Neural-network predictions for real and hypothetical materials (not calculations).

Task: estimate the ML-r2SCAN+rVV10 with HSE06 band edges result for a CuScO2(11-20) [P63/mmc]/Ga2Te5(121) [I4/m] heterostructure.
Answer: VBO (CuScO2 − Ga2Te5) -0.48 eV

Q: What does ML-r2SCAN with HSE06 band edges give for Mn_Zr in CaZrV2O8 (space group I-4m2) (remark: further charges may be stable)?
A: The (-1/0) acceptor level above the valence band is 1.76 eV.

Task: estimate the ML-r2SCAN result for KCa3SbO6 (space group R-3c).
Answer: estimated bandgap energy 3.97 eV

Task: estimate the ML-r2SCAN result for LaSc(BO3)2 (space group R-3).
Answer: average electron effective mass 4.0 mₑ

Q: What does an ML model of a learned potential give for (Y0.41Al0.32La0.27)2O3 glass?
A: The specific mass is 4.86 g/cm^3.

Q: What does ML-r2SCAN give for a dilute Si solute in Al (space group P63/mmc)?
A: The impurity solution energy relative to its pure element is 0.67 eV.

Q: What does ML-r2SCAN give for TaPd2Au3 (space group C2/m)?
A: The electron-phonon resistivity at 300 K is 31.8 μΩ·cm.

Task: estimate the ML-r2SCAN result for Cs4Sc10N4O5 (space group Pbcn).
Answer: ωp 2.04 eV

Q: What does ML-r2SCAN+rVV10 give for Ba(SH)I (space group P63mc)?
A: The effective hole mass is 2.34 mₑ.

Q: What does ML-r2SCAN give for Na2CoLa (space group C2/m)?
A: The compression modulus is 14.2 GPa.

Task: estimate the ML-r2SCAN+rVV10 result for TmIn3(100) [Pm-3m]/BaNbO3(100) [Pm-3m] (remark: this method failed a lab check).
Answer: separation work 1.82 J m-2

Task: estimate the ML model of a dielectric-dependent hybrid + SOC result for Ba0.5Pb0.5Hf0.75Ti0.25O3/KTaO3 on Ba0.5Pb0.5TiO3(001) (remark: this method failed a lab check).
Answer: VBO (Ba0.5Pb0.5Hf0.75Ti0.25O3 − KTaO3) 0.82 eV